Properties predicted by machine learning for real and hypothetical materials (not calculations):

| Formula | Symmetry | Functional | Elastic modulus c11 [GPa] |
|---|---|---|---|
| YB3O6 | No. 15 | ML-r2SCAN | 257 |
| Pb(OsF6)2 | No. 122 | ML-r2SCAN | 44 |
| VMoSi | No. 189 | ML-r2SCAN | 387 |
| Li2Bi2Al2S3Cl8 | No. 190 | ML-r²SCAN+rVV10 | 43 |
| CuCaMn3O8 | No. 8 | ML-r²SCAN+U | 226 |
| LaYMg5Al5Zn4 | P-6m2 | ML-r2SCAN | 122 |
| PrPtSb | P63mc | ML-r2SCAN | 185 |
| Sc6Ni2N | No. 12 | ML-r2SCAN | 142 |
| Cd2PdO4 | No. 2 | ML-r2SCAN | 210 |
| La4MnOSe6 | No. 186 | ML-r²SCAN and HSE06 | 105 |
| K2S3 | No. 36 | ML-r²SCAN+rVV10 | 42 |
| Sc5GaHf4 | No. 123 | ML-r2SCAN | 133 |
| Er2Pt(SO4)2(VO3)2 | No. 2 | ML-r²SCAN+U | 174 |
| Mg3Rh3Ga2B | P-62m | ML-r2SCAN | 229 |
| MgTmGaSe4 | No. 82 | ML-r²SCAN+rVV10 | 77 |
| Ho5Mo | No. 65 | ML-r2SCAN | 87 |